Values estimated by a neural network for real and hypothetical materials:

ML-r2SCAN+rVV10 predicts that the (103) surface of Cs2UO4 (space group I4/mmm) has a surface energy of 0.6 J/m².
ML-r2SCAN+rVV10 predicts that the (01-15) Li3AmS3 surface (space group R-3) has a surface energy of 0.6 J/m².